Estimates for ideal, clean interfaces

Task: estimate the surrogate r²SCAN+rVV10 result for HfC(100) with a Mo<sub>3</sub>Ge(100) overlayer.
Answer: work of separation 2.78 J/m^2